Estimates from a network trained on simulations for known or invented materials:

[ML-DFT (r2SCAN)] trigonal Be₈SnBiSb₃ (P3̄m1): plasma energy ħω_p = 3.23 eV
[ML-DFT (r2SCAN)] trigonal LaYGa₆Bi₅As (P31m): r2SCAN plasma frequency = 1.35 eV
[ML-DFT (r2SCAN)] orthorhombic Y₂Ru₂Sn (Immm): plasma energy ħω_p = 3.67 eV
[ML-r²SCAN, from the Fermi surface] rhombohedral Sc₁₂VTe₅As₃ (R3̄m): average plasma frequency ω_p = 1.67 eV
[ML-DFT (r2SCAN)] orthorhombic Te₃Nb₃Rh₂ (Pmm2): plasma energy ħω_p = 2.34 eV
[ML-DFT (r2SCAN)] monoclinic MnAl₄Ge₄Ru₃Rh₄ (Pc): plasma energy ħω_p = 2.90 eV
[ML-DFT (r2SCAN)] cubic Mn₆Pt₇Ga₁₆ (Fm3̄m): plasma energy ħω_p = 3.10 eV
[ML-DFT (r2SCAN)] tetragonal Sr₃CaPd₄ (P4/mmm): plasma energy ħω_p = 3.34 eV